ML estimates for possibly hypothetical materials (not first-principles results):

Calculations on monoclinic BiVTeO6(1 0 -1) surface (space group Cc) (from the bulk band edges) with ML-HSE06 yield a VBM depth below vacuum of 7.29 eV. With ML-HSE06, we obtain for orthorhombic barium metaniobate(0 1 0) surface (space group Pbam) (from the bulk band edges) a VBM depth below vacuum of 6.49 eV. Calculations on the (001) surface of PdMoOF4 (space group Pbcm) (from the bulk band edges) with ML-r2SCAN+U yield a VBM depth below vacuum of 6.86 eV. With ML-HSE06, we obtain for rhombohedral silicon(IV) oxide(10-10) surface (space group R-3) (from the bulk band edges) a VBM depth below vacuum of 9.95 eV.